ML estimates

With ML-r2SCAN+rVV10 and r2SCAN, we obtain for Ge2Bi3Sb3S7O6 in P21 a polaron effective mass m*_p (electron) of 0.93 m₀.

Calculations on SnMn2O4 in No. 135 with ML-r2SCAN meta-GGA yield a polaron effective mass m*_p (electron) of 0.363 m₀.

Calculations on RbPbCl3 (rubidium lead trichloride) in No. 62 with ML-r2SCAN+rVV10 and r2SCAN yield a polaron effective mass m*_p (electron) of 1.76 m₀.

Calculations on K2Y2ZnPS9 in No. 15 with ML-r2SCAN meta-GGA yield a polaron effective mass m*_p (electron) of 4.1 m₀.

Calculations on SrHfGe2O7 in C2 with ML-r2SCAN meta-GGA yield a polaron effective mass m*_p (electron) of 0.69 m₀.

Calculations on Zr8WMo15O64 in No. 8 with ML-r2SCAN meta-GGA yield a polaron effective mass m*_p (electron) of 3.83 m₀.

Calculations on AgBSe2 in No. 122 with ML-r2SCAN meta-GGA yield a polaron effective mass m*_p (electron) of 0.269 m₀.

With ML-r2SCAN meta-GGA, we obtain for B2Hf2O7 in Cc a polaron effective mass m*_p (electron) of 6.0 m₀.

Calculations on SrZrSn2O7 in No. 5 with ML-r2SCAN meta-GGA yield a polaron effective mass m*_p (electron) of 0.64 m₀.

Calculations on LiFeBr4 in No. 14 with ML-r2SCAN+rVV10 and r2SCAN yield a polaron effective mass m*_p (electron) of 9.8 m₀.

Calculations on ZnAlSbS in R3m with ML-r2SCAN meta-GGA yield a polaron effective mass m*_p (electron) of 0.204 m₀.

With ML-r2SCAN meta-GGA, we obtain for BaB2Se4 in Cc a polaron effective mass m*_p (electron) of 2.08 m₀.

With ML-r2SCAN meta-GGA, we obtain for Ba2Sb2O3 in No. 12 a polaron effective mass m*_p (electron) of 0.81 m₀.

Calculations on Nb2O5 in Cmcm with ML-r2SCAN meta-GGA yield a polaron effective mass m*_p (electron) of 3.20 m₀.

Calculations on MoPt2WSe8 in Cmc21 with ML-r2SCAN+rVV10 and r2SCAN yield a polaron effective mass m*_p (electron) of 0.70 m₀.

With ML-r2SCAN+rVV10 and r2SCAN, we obtain for CdCaSe2 in No. 31 a polaron effective mass m*_p (electron) of 0.242 m₀.

Calculations on ZnBPPbO7 in No. 8 with ML-r2SCAN meta-GGA yield a polaron effective mass m*_p (electron) of 0.83 m₀.

With ML-r2SCAN meta-GGA, we obtain for YCrO4F in No. 12 a polaron effective mass m*_p (electron) of 6.9 m₀.

With ML-r2SCAN meta-GGA, we obtain for ZnSeS4 in Cmcm a polaron effective mass m*_p (electron) of 0.69 m₀.

With ML-r2SCAN meta-GGA, we obtain for CaSi2O5 in No. 55 a polaron effective mass m*_p (electron) of 0.66 m₀.

Calculations on Ca3ScTiMnO8 in No. 6 with ML-r2SCAN meta-GGA yield a polaron effective mass m*_p (electron) of 2.01 m₀.

With ML-r2SCAN+rVV10 and r2SCAN, we obtain for Li6CdTe4 in P63mc a polaron effective mass m*_p (electron) of 0.44 m₀.

With ML-r2SCAN meta-GGA, we obtain for HgZn4S5 in No. 156 a polaron effective mass m*_p (electron) of 0.207 m₀.

With ML-r2SCAN meta-GGA, we obtain for RbK2BO3 in No. 59 a polaron effective mass m*_p (electron) of 1.15 m₀.